Every entry in this file is a machine-learned estimate of what the listed functional would return, not a calculated or measured result. Some random noise has been added.

Within the surrogate r²SCAN approximation, the interface segregation energy for a single Sb atom replacing Si placed at the BaGe6 (relaxed from COD 4341768)-on-Si(100) interface (remark: an idealized interface) takes the value -1.5 eV.
Evaluating the energy of segregation (dopant at the optimal interface site minus dopant in the semiconductor) for Sb occupying one Ge site at the Ge(100) face beneath a layer of Ni3Ge (remark: an idealized interface) with surrogate r²SCAN gives -1.0 eV.
With surrogate r²SCAN, the relaxed work of separation for Pb(001) on X2 oxyorthosilicate-type Y2SiO5(001) with 1.25 ML of Cl where the two meet (remark: not checked against measurements) is 0.9 J/m².
The surrogate r²SCAN number for the work of adhesion (energy per area to part the interface into relaxed surfaces, leaving the impurity where the energy is lower) of Ru(0001) on B-type pentoxide-type Ta2O5(100) with a sheet density of 1.2e15 Cl atoms per cm² where the two meet (remark: not checked against measurements) is 0.2 J/m².
For a system consisting of substitutional Be placed at the CoSi (FeSi type)-on-Si(111) interface (remark: an idealized interface), the surrogate r²SCAN segregation energy per dopant atom is -2.0 eV.
Here the pair binding energy (positive = bound) for neutral defects for Te on O's site next to interstitial Zn in monoclinic ZrO2 (P21/c) is given by surrogate HSE06 as -0.2 eV.
The predicted interface segregation energy (referenced to the dopant inside the semiconductor, negative if the best interface site attracts it) for a single Na interstitial at the plane of contact between VCoSi (relaxed from COD 8102916) and Si(111) (remark: an idealized interface), using surrogate r²SCAN, is -1.1 eV.
